Estimated by a model fitted to DFT

{"formula": "tetragonal Ni2B(101)/tetragonal Pd4Se(100) junction", "xc": "ML-predicted r2SCAN+rVV10", "separation work [J/m^2]": 3.69}
{"formula": "I4/mmm TiH2(101) on R-3m Sr3V2O8(01-12)", "xc": "ML-predicted r2SCAN+rVV10", "remark": "this method failed a lab check: work of separation", "separation work [J/m^2]": 0.88}
{"formula": "rhombohedral RbLuS2(10-14)/rhombohedral Bi2Te3(0001) junction", "xc": "ML-predicted r2SCAN+rVV10", "separation work [J/m^2]": 0.32}
{"formula": "rhombohedral NaHF2(01-12)/triclinic HfZrO4(101) [baddeleyite (-101)] junction", "xc": "ML-predicted r2SCAN+rVV10", "separation work [J/m^2]": 1.24}
{"formula": "CsCl-type LiTl(100)/trigonal La2O3(0001) junction", "xc": "ML-predicted r2SCAN+rVV10", "remark": "this method failed a lab check: work of separation", "separation work [J/m^2]": 1.06}
{"formula": "hexagonal LaZn5(0001)/α-V3S(101) junction", "xc": "ML-predicted r2SCAN+rVV10", "separation work [J/m^2]": 2.9}
{"formula": "hexagonal HfB2(0001)/α-MoGe2(100) junction", "xc": "ML-predicted r2SCAN+rVV10", "separation work [J/m^2]": 4.17}
{"formula": "rhombohedral Ba3As2O8(01-12)/cubic ZnSe(110) junction", "xc": "ML-predicted r2SCAN+rVV10", "separation work [J/m^2]": 0.87}
{"formula": "cubic LuPd(100)/X1-La2SiO5(10-1) junction", "xc": "ML-predicted r2SCAN+rVV10", "remark": "this method failed a lab check: work of separation", "separation work [J/m^2]": 1.28}
{"formula": "cubic Nb3Al2C(110)/tetragonal HfO2(100) junction", "xc": "ML-predicted r2SCAN+rVV10", "remark": "this method failed a lab check: work of separation", "separation work [J/m^2]": 1.96}
{"formula": "Na(110)/ZnWO4(010) (wolframite type) interface", "xc": "ML-predicted r2SCAN+rVV10", "remark": "this method failed a lab check: a work of adhesion's change between two substrates", "ideal work of separation (W_sep) [J/m^2]": 0.95}
{"formula": "CuPd(110)/Re-ended ReB2(0001) (rhenium diboride type) interface", "xc": "ML-predicted r2SCAN+rVV10", "remark": "this method has passed no lab check, and failed one on pairs that react", "ideal work of separation (W_sep) [J/m^2]": 4.36}